Within ML-HSE06, Ge-site Sb in Ge5 P11 [Cm] (remark: further charges may be stable) is found to have a transition level above valence band (+1/0) of 1.0 eV. Au1 Pt8 (110) [I4/mmm] was studied in ML-r2SCAN, where its surface energy equals 1.7 J/m².